Estimates for ideal, clean interfaces

crystal	functional	remark	interfacial work of separation [J m-2]
Nb5Te4(100) deposited on PbF2(110)	ML-estimated r2SCAN+rVV10	this method failed a lab check: work of separation	0.2
Nb6C5(11-1) deposited on TiTc(100)	ML-estimated r2SCAN+rVV10	-	5.13
Au(111) deposited on cubic HfO2(110)	ML-estimated r2SCAN+rVV10	this method failed a lab check: work of separation	0.95
CoSi2(111) deposited on TiTc(100)	ML-estimated r2SCAN+rVV10	-	5.23
interface between Be(0001) and B-terminated CuAl2-type Ta2B(001)	ML-estimated r2SCAN+rVV10	this method has passed no lab check, and failed one on pairs that react	3.86
LaSb(100) deposited on Pt3Ge(112)	ML-estimated r2SCAN+rVV10	-	2.1
Al(100) deposited on YSi(001)	ML-estimated r2SCAN+rVV10	-	1.69
Pt2Si(100) deposited on ScAlO3(100)	ML-estimated r2SCAN+rVV10	this method failed a lab check: work of separation	1.23
Pa(101) deposited on Pt2Te3(0001)	ML-estimated r2SCAN+rVV10	-	1.89
Ta2Si(211) deposited on SrMg(111)	ML-estimated r2SCAN+rVV10	-	2.18
P-3m1 Rb2PtC2(10-10) on Cmcm InI(010)	ML-estimated r2SCAN+rVV10	-	0.34
Sm2O2Se(01-11) deposited on Sc2S3(001)	ML-estimated r2SCAN+rVV10	-	0.71